Estimates, from a fitted model

For each compound: ML-estimated zero-frequency dielectric constant; ML-estimated E_g [eV]
Sr2Tm4NiGe2O13, 15 3.81
Ba4Si13S30, 9 3.95
Pt0.86Co0.14O2 (platinum cobalt oxide), 13 1.13
B0.01Zn0.99O, 8 3.29
BaHfGe3S9, 11 2.83
BaPb(GeO3)3, 10 3.52
Cd1.45In1.1Sn0.135Ge0.315O4, 15 3.10
PbZr0.4Hf0.6O3 (lead zirconium hafnium oxide), 170 3.53
CsSmSe2O6, 10 4.70
Ca3Cr3SiO14, 8 2.52
Na5O4Tl, 9 2.51
I2O3, 9 2.31
Ba3CuO4 (barium copper oxide), 19 1.77
CaGePbO5, 17 2.97
Cu6Te5Se16, 20 0.98
Ba3Tl4Ge4S13, 14 2.80